Estimates from a network trained on simulations for materials that may not exist.

When Ti0.64Ca0.21La0.09W0.06 metallic glass is calculated with ML-r²SCAN (remark: a learned potential made the glass), the formation energy is 0.28 eV/atom.
When ordered Mg0.08Zn0.12Cd0.8Se0.4S0.6 (P-1, No. 2) is calculated with ML-r²SCAN+rVV10, the bulk modulus is 58 GPa.
When Fdd2 PdF4(100) on top of C2/c CaAl4O7(100), lattice match 2 is calculated with ML-r²SCAN+rVV10 with HSE06 band edges, the valence offset (film less substrate) is -1.23 eV.
When the β-AlGaO3–β-Al1.5Ga0.5O3 heterointerface, pseudomorphic on β-Al0.25In0.25Ga1.5O3(010) is calculated with an ML model of a dielectric-dependent hybrid with spin–orbit coupling (remark: this method failed a lab check), the hole barrier from the first layer into the second is 0.14 eV.
We ran ML-r²SCAN on a crystalline MoZrN2 gate electrode on a-HfSiO4 (remark: a learned potential made the glass; this method failed a lab check) and found that its effective work function is 3.83 eV.
We ran ML-r²SCAN+rVV10 with HSE06 band edges on Im-3m Mo(110) on a P63/mmc BN(0001) substrate, lattice match 2 (remark: this method failed a lab check) and found that its electron barrier is 2.24 eV.
We ran ML-r²SCAN on WOsB2 (P-6m2) and found that its estimated band gap is 0.00 eV.
We ran ML-r²SCAN with hybrid band edges on the Si3Ge–a-TaO1.52P0.65 interface (remark: a learned potential made the glass; this method failed a lab check) and found that its electron barrier is 0.74 eV.
We ran ML-r²SCAN on the (001) surface of Nb2Pt5 (P4/mbm) and found that its surface energy is 1.97 J/m².
We ran ML-r²SCANh on Mg3Be4Te7 (P3m1) and found that its electronic permittivity is 6.04.
When a (110)-oriented surface of Cu2P2O7 (C2/c, No. 15) is calculated with ML-r²SCAN, the adsorption energy of H by r2SCAN is -0.40 eV.
We ran ML-r²SCAN+rVV10 on H3VO4 (P21/c, No. 14) (remark: without LO-TO splitting) and found that its top optical phonon is 3576 cm⁻¹.
We ran ML-r²SCAN+rVV10 with HSE06 band edges on a Si_B center in B2Te2S (R-3m, No. 166) (remark: further charges may be stable) and found that its transition level above valence band (+1/0) is 0.75 eV.
We ran ML-r²SCAN+rVV10 on Fm-3m Fe3Si(100) on I-42d CuGaSe2(110) (remark: this method failed a lab check) and found that its work of separation is 2.10 J/m².
We ran ML-r²SCAN+rVV10 on the Ti-terminated Mn5Si3-type Ti5Si3(0001)–Ga(010) interface (remark: this method failed a lab check) and found that its work of separation is 2.73 J/m².
We ran ML-r²SCAN+rVV10 on Fd-3m La2Zr2O7(110) on P6/mmm FeSn(0001) (remark: this method failed a lab check) and found that its work of separation is 0.95 J/m².